Machine-learning estimates, not calculations

a Si2N2O(100)/IrF3(01-12) junction was studied in ML-estimated r2SCAN+rVV10, where its work of interfacial separation equals 3.5 J/m^2.